Machine-learning estimates, not calculations

According to ML-estimated HSE06, the Au_Si-V_Si complex in 4H-SiC (remark: shallow levels aren't counted) has a -2/-3 ionization level above the VBM of 2.46 eV.
At the surrogate HSE06 level, the nearest-neighbour pair of P occupying one O site and Ge at a site normally held by Ga in β-Ga2O3 [C2/m] (remark: shallow levels aren't counted) shows a transition level above valence band (+4/+2) of 1.38 eV.
At the ML-predicted r2SCAN level, substitutional B on the Zr sublattice diffusing with a Zr vacancy in the -5 charge state in ZrO2 (monoclinic) shows a migration energy of 2.42 eV.
According to ML-estimated HSE06, Na on the Hf site beside Ca on the Hf site in baddeleyite-type HfO2 (remark: shallow levels aren't counted) has a 0/-1 ionization level above the VBM of 0.88 eV.